Task: estimate the ML-DFT-r2SCAN result for MoZnPt2 [I4/mmm].
Answer: lowest Drude plasma frequency 3.77 eV

Task: estimate the ML-DFT-r2SCAN result for ordered Ta$_{0.75}$Nb$_{0.25}$V$_2$ [P3m1].
Answer: lowest Drude plasma frequency 2.19 eV

Task: estimate the ML-DFT-r2SCAN result for La$_2$InSi$_2$ [C2/m].
Answer: lowest Drude plasma frequency 1.83 eV

Q: What does ML-DFT-r2SCAN give for CoGe$_5$Ir$_4$ [P4/mmm]?
A: The lowest Drude plasma frequency is 3.30 eV.